Learned estimates of DFT results for possibly hypothetical materials (not simulated directly)

RbSrBiCl₆ (P-31c) by ML-r²SCAN+rVV10 -> mean electron effective mass 3 m_e
C₈H₈N₁₈O₈ (P-1) by ML-r²SCAN+rVV10 -> mean electron effective mass 13 m_e